1. InAlSiSnOx glass (In:Al:Si:Sn = 41:25:18:16): ML-r²SCAN+rVV10 (remark: a learned potential made the glass) tensile modulus 110 GPa
2. K5AuSb2 [R-3m]: ML-r²SCAN+rVV10 conduction-band effective mass 0.29 m0